Q: What does ML-r2SCAN+rVV10 give for amorphous (Al2O3)0.294(HfO2)0.529(La2O3)0.176 (remark: a learned potential made the glass)?
A: The formation energy E_f is -3.57 eV per atom.